| crystal | symmetry | system | theory | work function φ [eV] |
|---|---|---|---|---|
| Ta-Be-Cu-Ag compound Ta3Be3CuAg2 | Imm2, no. 44 | (1 0 0) slab | ML-DFT-r2SCAN | 4.5 |